Please note that all values here are machine-learned estimates of the indicated method's results, not actual calculations or measurements. Some random noise has been added.

Result for an interface holding an amount of N equivalent to 0.10 ML between TiAl(101) and rutile-type IrO₂(100) (remark: this method has passed no lab check, and failed one on pairs that react), ML-estimated r2SCAN+rVV10 level, relaxed film-substrate work of separation: 5.7 J m-2.
The value we adopt for the ML-estimated HSE binding energy (positive = bound) for neutral pair from neutral constituents of a Pt dopant on a Ti site complexed with an Y dopant on a Ti site in rutile titanium(IV) oxide is 0.5 eV.
We consider a cluster of one Mg and two Be substituted next to a vacancy in Si-I, for which the ML-estimated HSE total neutral-cluster binding energy is 5.10 eV.
The ML-estimated HSE prediction for the E$_b$ for neutral defects (energy cost of separating the pair) of a pair made of a bromine-on-oxygen substitution and interstitial silver in InGaZnO$_4$ (P2/m, No. 10, ordered mixed crystal) is about -0.05 eV.
The ML-estimated r2SCAN+rVV10 film-substrate work of separation (including relaxation, with the impurity remaining on the surface where it is more stable) for the Tl(0001)/ζ-Fe2N-type W₂C(101) junction incorporating F at a dose of 1.3e15 cm^-2 (remark: this method has passed no lab check, and failed one on pairs that react) is 1.2 J m-2.
